{"compound": "Hf1 Ta5", "space_group": "Cmmm, no. 65", "system": "point defect Vac_Ta^×, Ta-rich", "method": "ML-r2SCAN", "formation energy [eV]": 2.76}
{"compound": "O8 Re2 Zn1", "space_group": "P-3m1, no. 164", "method": "ML-r2SCAN", "electronic permittivity": 2.99}
{"compound": "GaPSb (Sb fraction 0.6875)/Si0.09375Ge0.78125Sn0.125, strained to GaAs0.34P0.66 (110)", "method": "ML-HSE06 with spin–orbit coupling", "remark": "this method failed a lab check", "hole barrier from the first layer into the second [eV]": -0.03}
{"compound": "Sn2SeS", "space_group": "Pmc21", "system": "at 300 K", "method": "ML-r²SCAN+rVV10", "isotopically pure lattice thermal conductivity [W/(m K)]": 1.92}
{"compound": "AlGaAs (Al fraction 0.5)/SiGe (Ge fraction 0.59375), strained to GaAs (001)", "method": "ML-HSE06 with spin–orbit coupling", "remark": "this method failed a lab check", "hole barrier from the first layer into the second [eV]": -0.57}
{"compound": "hexagonal YSF", "method": "ML-r2SCAN", "mean electron effective mass [electron masses]": 0.65}
{"compound": "As1 K1 Ni1 O4", "space_group": "R-3, no. 148", "system": "(11-20) facet", "method": "an ML model of the study of adsorption in HSE06 (starting from r²SCAN's structures)", "adsorption energy of S by HSE06 [eV]": 0.35}
{"compound": "Mn1 Si31", "space_group": "I-43m, no. 217", "method": "ML-r2SCAN", "shear modulus [GPa]": 61}